Machine-learning estimates for real and hypothetical materials (not simulated directly).

Within ML-r2SCAN+rVV10, the zirconium silicon selenide/ML bismuth oxybromide contact is found to have an unrelaxed work of adhesion of 0.22 J/m^2.

Within ML-r2SCAN+rVV10 with HSE06 band edges, aluminum nitride (112̄0) (wurtzite type) covered by silver(001) is found to have a Schottky barrier Φn of 2.97 eV.

Within ML-r2SCAN+rVV10, monolayer BiOCl on In(101) is found to have an unrelaxed work of adhesion of 0.29 J/m^2.

Within ML-DFT-r2SCAN, Mg2Sc11HgSe14 (space group P3m1) is found to have an estimated bandgap of 0.00 eV.

Within ML-DFT-r2SCAN, Hf₄Ag₃Pd₄Au (space group Cmcm) is found to have an estimated bandgap of 0.00 eV.

Within ML-DFT-r2SCAN, the (010) surface of Sr2PbGeO5 (space group P21) is found to have an ionization potential of 5.23 eV.

Within ML-r2SCAN+rVV10, potassium chloride (001) (rock salt type) covered by CuZn(110) (remark: this method failed a lab check) is found to have an ideal work of separation of 0.29 J/m^2.

Within ML-DFT-r2SCAN, the (101̄3) Mo₃B₄ surface (space group P6₃/mmc) is found to have a γ_surf of 2.39 J/m^2.

Sc replacing Zn in Ba₃Ra₂ZnO₆ (space group P4mm) was studied in ML-DFT-HSE06 (remark: further charges may be stable), where its (0/1+) level relative to the valence band maximum equals 2.91 eV.

the (001) zinc germanate surface (space group Fd3̄m) was studied in ML-DFT-r2SCAN, where its ionization potential equals 6.79 eV.

Ba₂CuAuO₄ (space group P4/mmm) was studied in ML-DFT-r2SCAN, where its shear elastic modulus equals 38.3 GPa.

tetragonal germanium dioxide (110) on a titanium digermanide (111) substrate was studied in ML-r2SCAN+rVV10 (remark: this method failed a lab check), where its ideal work of separation equals 1.07 J/m^2.